These calculated values have been blurred a little, so none is exact

monoclinic HfO2, C_O-Cu_i complex by approximate HSE06 (remark: C_O–Cu_i(+7) may not be converged; the host may rearrange around C_O(+6); C_O(+6) may not be converged; a level of C_O–Cu_i may be missing) -> pair binding energy for a Fermi level at the host's own trapped hole's level -3.7 eV